Estimates, from a fitted model

For each compound: ML-estimated Debye temperature [K]; ML-estimated thermal conductivity [W/(m K)]
Zr₄Pt₂O, 204, 2.28
SiPC₃H₁₂, 262, 2.50
SbTe, 172, 1.05
Ni₀.₂₅Ti₀.₉Sc₀.₁S₂, 406, 1.32
La₀.₉₅Ti₀.₀₅Ru₄As₁₂, 362, 3.63
CeNd₂HSe₄, 244, 1.16
Ba₂NiCu₂W₂O₂, 227, 2.01
Mg₂MnCl₆, 262, 2.47
B1.99Nb0.9Zr0.1, 851, 80
YbTlGa₄ (F4̄3m, #216), 201, 17.0
SmCo₄Se₆S, 316, 1.69
HoOs₂, 270, 10.5
Mg₀.₉₉Sn₀.₀₁, 390, 113
SrNi2Al9, 436, 46.4
CaNd₂O₆Si, 475, 2.51
NaSrP, 332, 2.47
TbIr₂Ge₂, 265, 17.0
Nd₅Ru₃Sn₂ (I2₁3, #199), 200, 5.2
LuO (Fm-3m), 344, 27.7
KSSe₄, 153, 0.77
DyOs₂, 266, 10.4
NaCuSiHgSe₄, 191, 0.59
GdAl₄, 378, 21.0
LaFe2B2, 444, 17.3